Surrogate-model predictions (not first-principles results):

* Ra₆Mn₅O₁₆ (space group Cmce): ML-r2SCAN+rVV10 magnetic moment 0.001 μB/atom